Predictions of a model fitted to DFT for materials that may not exist

Calculations on Ir on Sn's site in Cu2ZnSnSeS3 (P1) with ML-HSE06 (remark: further charges may be stable) yield a charge-state transition level (0/-) under the CBM of 0.2 eV.
Calculations on Li on Ca's site in Al2Ca(BO3)2F2 (I41/amd) with ML-HSE06 (remark: further charges may be stable) yield a charge-state transition level (0/-) under the CBM of 6.3 eV.
With ML-r2SCAN with HSE06 band edges, we obtain for vanadium on the La site in Y7LaO12 (C2/c, No. 15) (remark: further charges may be stable) a charge-state transition level (0/-) under the CBM of 1.6 eV.
With ML-r2SCAN+rVV10 with HSE06 band edges, we obtain for W on Nb's site in K3NbSe4 (Pnma) (remark: further charges may be stable) a charge-state transition level (0/-) under the CBM of 0.3 eV.